Surrogate-model predictions

surrogate r²SCAN+rVV10 gives P6/mmm LaCu2(10-11) on Pnma NdRhO3(001) (remark: this method failed a lab check: work of separation) an interfacial work of separation of 3.23 J/m².
surrogate r²SCAN+rVV10 gives the Pt(100) [Fm$\bar{3}$m]/NiPS$_3$(001) [C2/m] interface (remark: this method failed a lab check: work of separation) an interfacial work of separation of 1.21 J/m².